Estimated by a model fitted to DFT

Crystal	Symmetry	System	Functional	Remark	Result
zinc-blende GaP	F-43m	N on P's site next to interstitial C	ML-HSE06	shallow levels aren't counted	-1/-2 thermodynamic level (from VBM) 1.77 eV
rutile GeO2	-	Li at a site normally held by Ge in the first coordination shell of F at a site normally held by O	ML-estimated HSE06	shallow levels aren't counted	(+1/0) level measured from the valence band maximum 0.58 eV
HfZrO4	Pc	aluminum replacing a hafnium atom paired with phosphorus at a hafnium site, an ordered alloy	ML-HSE06	shallow levels aren't counted	ε(+1/0) above the valence band maximum 0.89 eV
bixbyite In2O3	Ia-3	Ba on In's site next to interstitial N	ML-HSE06	shallow levels aren't counted	0/-1 thermodynamic level (from VBM) 2.48 eV
baddeleyite-type HfO2	-	extra, interstitial oxygen atom beside phosphorus substituting for oxygen	ML-estimated HSE06	shallow levels aren't counted	transition level above valence band (+1/-1) 3.51 eV
rock-salt MgO	-	Re at a Mg site paired with a H atom at an interstitial site	estimated HSE06	shallow levels aren't counted	thermodynamic +1/0 level above the valence band 4.29 eV
β-Si3N4	-	Hf_Si substitution paired with strontium substituting for silicon	ML-estimated HSE06	shallow levels aren't counted	energy of the -1/-2 transition above the valence band top 2.21 eV
wurtzite ZnO	-	first-neighbour pair formed by Mg occupying one Zn site and interstitial F	surrogate HSE06	shallow levels aren't counted	0/-1 level relative to the VBM 0.61 eV